ML-r²SCAN+rVV10 predicts that Sb₈Se₉₂ glass (remark: a learned potential made the glass) has a mass density of 4.40 g/cc.
ML-r²SCAN+rVV10 gives (SnO₂)₀.₄₈₉(ZnO)₀.₃₇₅(In₂O₃)₀.₁₃₆ glass (remark: a learned potential made the glass) a mass density of 6.46 g/cc.
ML-r²SCAN+rVV10 predicts that Si₀.₆Bi₀.₄O₀.₇₂N₀.₇₂ glass (remark: a learned potential made the glass) has a mass density of 5.38 g/cc.
ML-r²SCAN+rVV10 predicts that (TeO₂)₀.₈₇(TiO₂)₀.₁₃ glass (remark: a learned potential made the glass) has a mass density of 5.40 g/cc.
ML-r²SCAN+rVV10 predicts that Hf₀.₅₂Si₀.₂₉Al₀.₁₉O₁.₂₀₃N₀.₄₆₈ glass (remark: a learned potential made the glass) has a mass density of 6.75 g/cc.
ML-r²SCAN+rVV10 predicts that (ZrO₂)₀.₉₄₇(Y₂O₃)₀.₀₅₃ glass (remark: a learned potential made the glass) has a mass density of 5.50 g/cc.
ML-r²SCAN+rVV10 predicts that (WO₃)₀.₄₆(ZrO₂)₀.₄₅(SnO₂)₀.₀₉ glass (remark: a learned potential made the glass) has a mass density of 5.73 g/cc.
ML-r²SCAN+rVV10 gives amorphous Zn49Ge26Sn25 oxide (remark: a learned potential made the glass) a mass density of 5.58 g/cc.
ML-DFT-r2SCAN gives glassy Fe₉₁Sn₂P₇ (remark: a learned potential made the glass) a mass density of 7.49 g/cc.
ML-r²SCAN+rVV10 predicts that amorphous Al36Ca33La17Co14 oxide (remark: a learned potential made the glass) has a mass density of 4.00 g/cc.
ML-r²SCAN+rVV10 gives Ge₄₅Sb₅₅ glass (remark: a learned potential made the glass) a mass density of 5.83 g/cc.
ML-r²SCAN+rVV10 gives (SnO₂)₀.₅₂₆(Al₂O₃)₀.₂₃(Ga₂O₃)₀.₀₈₆(GeO₂)₀.₁₅₈ glass (remark: a learned potential made the glass) a mass density of 5.23 g/cc.
ML-r²SCAN+rVV10 gives amorphous Hf75W12Si11Ge2 oxide (remark: a learned potential made the glass) a mass density of 7.90 g/cc.
ML-r²SCAN+rVV10 predicts that TeO₀.₄₂₈N₁.₀₄₈ glass (remark: a learned potential made the glass) has a mass density of 4.95 g/cc.
ML-DFT-r2SCAN gives glassy Zr₇₄Ta₁₃Ca₁₃ (remark: a learned potential made the glass) a mass density of 6.58 g/cc.
ML-r²SCAN+rVV10 predicts that (HfO₂)₀.₃₇₇(ZrO₂)₀.₃₆₆(Al₂O₃)₀.₁₄₃(TiO₂)₀.₁₁₄ glass (remark: a learned potential made the glass) has a mass density of 6.32 g/cc.
ML-r²SCAN+rVV10 predicts that amorphous Si62B26Ni12 oxide (remark: a learned potential made the glass) has a mass density of 2.29 g/cc.
ML-r²SCAN+rVV10 predicts that Mg₀.₆₉W₀.₃₁O₀.₇₄₄N₀.₅₈₄ glass (remark: a learned potential made the glass) has a mass density of 5.15 g/cc.
ML-r²SCAN+rVV10 gives (HfO₂)₀.₅₁₂(Al₂O₃)₀.₁₉(ZrO₂)₀.₂₉₈ glass (remark: a learned potential made the glass) a mass density of 6.81 g/cc.
ML-r²SCAN+rVV10 predicts that amorphous Y54Zr46 oxide (remark: a learned potential made the glass) has a mass density of 5.31 g/cc.
ML-r²SCAN+rVV10 gives Ge₅₂Si₂₉Te₁₉ glass (remark: a learned potential made the glass) a mass density of 4.70 g/cc.
ML-DFT-r2SCAN gives Zr₄₀Nb₃₀Cu₂₃N₇ glass (remark: a learned potential made the glass) a mass density of 7.43 g/cc.
ML-r²SCAN+rVV10 predicts that (ZrO₂)₀.₆₄₆(Al₂O₃)₀.₂₆₆(BaO)₀.₀₈₉ glass (remark: a learned potential made the glass) has a mass density of 4.64 g/cc.
ML-r²SCAN+rVV10 predicts that amorphous Sb46Ga21Te33 (remark: a learned potential made the glass) has a mass density of 5.81 g/cc.